Machine-learning estimates, not calculations

* cubic Th(100) deposited on tetragonal TiH2(112): ML-predicted r2SCAN+rVV10 work of separation 2.03 J/m²
* hexagonal Hf(10-11) deposited on monoclinic Ni3Sn4(001): ML-predicted r2SCAN+rVV10 work of separation 3.36 J/m²
* W5Si3(101)–Ni(001) interface: ML-predicted r2SCAN+rVV10 (remark: this method has passed no lab check, and failed one on pairs that react) work of separation 4.62 J/m²
* I4/mmm NbPd3(101) on Cmc21 Si2N2O(100): ML-predicted r2SCAN+rVV10 (remark: this method failed a lab check: work of separation) work of separation 3.19 J/m²
* rhombohedral TeO3(12-32) deposited on tetragonal ZrO2(101): ML-predicted r2SCAN+rVV10 work of separation 1.07 J/m²
* Cmc21 BaZnF4(110) on Cmcm CsCuO(110): ML-predicted r2SCAN+rVV10 work of separation 0.66 J/m²
* orthorhombic Sr3GeO(001) deposited on rhombohedral Cs2O(0001): ML-predicted r2SCAN+rVV10 work of separation 0.35 J/m²
* Pm-3n V3Ge(100) on P4/nmm PbClF(001): ML-predicted r2SCAN+rVV10 (remark: this method failed a lab check: work of separation) work of separation 1.07 J/m²
* Cmcm YGe3(010) on P4/mmm FePd(101): ML-predicted r2SCAN+rVV10 work of separation 3.1 J/m²
* monoclinic Ta2Se3(10-1) deposited on orthorhombic TaNi3(100): ML-predicted r2SCAN+rVV10 work of separation 1.72 J/m²
* rhombohedral HgIn(11-20) deposited on cubic Pd(111): ML-predicted r2SCAN+rVV10 work of separation 2.85 J/m²
* cubic TiTc(100) deposited on cubic RuSi(110): ML-predicted r2SCAN+rVV10 (remark: this method failed a lab check: work of separation) work of separation 4.87 J/m²
* cubic SnF3(110) deposited on orthorhombic Sc2S3(001): ML-predicted r2SCAN+rVV10 work of separation 0.7 J/m²
* MgTiO3(0001)–Li(110) interface: ML-predicted r2SCAN+rVV10 (remark: this method failed a lab check: a work of adhesion's change between two substrates) work of separation 1.94 J/m²
* R-3c LaCuO3(10-14) on P63/mmc MnAs(10-10): ML-predicted r2SCAN+rVV10 work of separation 2.54 J/m²
* orthorhombic Ca3Ti2O7(100) deposited on cubic Ar(100): ML-predicted r2SCAN+rVV10 work of separation 0.19 J/m²
* orthorhombic DyCl3(021) deposited on tetragonal ScVO4(110): ML-predicted r2SCAN+rVV10 work of separation 0.41 J/m²
* P63/mmc VP(10-10) on I-42d CuGaTe2(103): ML-predicted r2SCAN+rVV10 (remark: this method failed a lab check: work of separation) work of separation 0.99 J/m²
* orthorhombic Y3Ge5(011) deposited on cubic SrPd2(100): ML-predicted r2SCAN+rVV10 work of separation 2.57 J/m²
* tetragonal La2O2Te(101) deposited on cubic SrF2(111): ML-predicted r2SCAN+rVV10 work of separation 0.49 J/m²
* P63/mmc Hf(10-11) on P42/mnm Ti2N(210): ML-predicted r2SCAN+rVV10 work of separation 3.98 J/m²
* monoclinic Ta6S(001) deposited on orthorhombic Si2N2O(110): ML-predicted r2SCAN+rVV10 (remark: this method failed a lab check: work of separation) work of separation 3.16 J/m²
* hexagonal LiPd(10-10) deposited on cubic NbO(100): ML-predicted r2SCAN+rVV10 work of separation 3.45 J/m²
* hexagonal Nb4AlC3(0001) deposited on cubic MgSe(100): ML-predicted r2SCAN+rVV10 (remark: this method failed a lab check: work of separation) work of separation 1.76 J/m²